Surrogate-model predictions

zirconium disilicide (010) on top of rhombohedral alumina(112̄3) / ML-predicted r²SCAN+rVV10 (remark: this method failed a lab check: work of separation) / ideal work of separation (W_sep) 2.1 J/m²
iron rhodium (110) on top of aluminum antimonide (110) / ML-predicted r²SCAN+rVV10 (remark: this method failed a lab check: work of separation) / ideal work of separation (W_sep) 2.14 J/m²